## MgCo2Ge2 (I4/mmm, #139)
ML-r²SCAN results
imaginary dielectric function ε_2(633 nm): 14.7

## La2Rh4FeSi3 (I-42m, #121)
ML-r²SCAN results
imaginary dielectric function ε_2(633 nm): 18.6

## Ge4AuAg2 (I4/mmm, #139)
ML-r²SCAN results
imaginary dielectric function ε_2(633 nm): 24.3

## CrIn4Ni5 (P4/mmm, #123)
ML-r²SCAN results
imaginary dielectric function ε_2(633 nm): 14.0

## Ba4N12Ni (R-3, #148)
ML-r²SCAN results
imaginary dielectric function ε_2(633 nm): 3.2

## SrPt3Zn4 (R3, #146)
ML-r²SCAN results
imaginary dielectric function ε_2(633 nm): 17.0

## NiPd3Ge4 (Pm, #6)
ML-r²SCAN results
imaginary dielectric function ε_2(633 nm): 23.9

## Mg2PdBi2 (Ibam)
ML-r²SCAN results
imaginary dielectric function ε_2(633 nm): 9.2

## V2AgAu (P4mm, #99)
ML-r²SCAN results
imaginary dielectric function ε_2(633 nm): 28.2

## Ir2Au5 (P63/mmc, #194)
ML-r²SCAN results
imaginary dielectric function ε_2(633 nm): 21.4

## MgAu8Sn2 (Immm, #71)
ML-r²SCAN results
imaginary dielectric function ε_2(633 nm): 16.0

## NiMg3 (Pnma, #62)
ML-r²SCAN results
imaginary dielectric function ε_2(633 nm): 18.6

## Sr2Ge7Pt3Rh9 (R-3m, #166)
ML-r²SCAN results
imaginary dielectric function ε_2(633 nm): 21.0

## Na6SbSe2 (P-62m, #189)
ML-r²SCAN results
imaginary dielectric function ε_2(633 nm): 2.6

## Ho4Ag2Sn (R-3m, #166)
ML-r²SCAN results
imaginary dielectric function ε_2(633 nm): 14.7

## LaAu8 (P21/c)
ML-r²SCAN results
imaginary dielectric function ε_2(633 nm): 12.2